Surrogate-model predictions for real and hypothetical materials (not simulated directly).

Q: What does ML-r2SCAN give for Cs4GaHg2Ge4O13 (space group P21)?
A: The conduction-band effective mass is 2.53 m₀.

Q: What does an ML model of a dielectric-dependent hybrid + spin-orbit coupling give for KTaO3/KNb0.5Sb0.5O3 on KTaO3(001) (remark: this method failed a lab check)?
A: The valence-band offset (KTaO3 minus KNb0.5Sb0.5O3) is 0.19 eV.

Q: What does ML-r2SCAN+rVV10 give for KCoTiS3 (space group P2_1/m) (T = 300 K)?
A: The kL (no isotope scattering) is 2.73 W/(m K).

Q: What does ML-r2SCAN+rVV10 with HSE06 band edges give for V(110) on top of KCl(001)?
A: The n-SBH is 1.43 eV.

Q: What does ML-r2SCAN give for Li2KLaF6 (space group Fm-3m)?
A: The estimated band gap Eg is 7.37 eV.

Task: estimate the ML-r2SCAN result for Cu3Ni7As3N4 (space group P-6m2).
Answer: Drude plasma frequency 3.32 eV

Q: What does ML-r2SCAN give for Sr4V4S11 (space group Cmmm)?
A: The E_form is -1.64 eV per atom.

Q: What does ML-HSE06 + spin-orbit coupling give for an In0.375Ga0.625As0.4375Sb0.5625/In0.3125Al0.6875As0.5Sb0.5 heterostructure (substrate: InAs0.875P0.125(001)) (remark: this method failed a lab check)?
A: The conduction-band offset (In0.3125Al0.6875As0.5Sb0.5 minus In0.375Ga0.625As0.4375Sb0.5625) is 0.68 eV.

Q: What does ML-r2SCAN+U and HSE06 give for potassium cuprate(III) (space group Pnma)?
A: The high-frequency dielectric constant is 3.34.

Q: What does ML-r2SCAN+rVV10 give for TiSi2(111) (Fddd) on a tetragonal PrOBr(001) substrate (remark: this method failed a lab check)?
A: The interfacial work of separation is 0.22 J/m^2.

Q: What does ML-r2SCAN give for ScMnNi2Si2 (space group P2_1/m)?
A: The B0 is 141 GPa.

Task: estimate the ML-r2SCAN with HSE06's shift result for a-Al0.51Si0.32B0.17OxNy (N/(N+O) = 0.5) (remark: a learned potential made the glass; this method failed a lab check).
Answer: estimated Tauc band gap 4.94 eV